At the ML-r2SCAN+rVV10 level, the AgMg(110)/zinc blende-type BP(110) interface (remark: this method failed a lab check) shows a wetting angle of 55 °.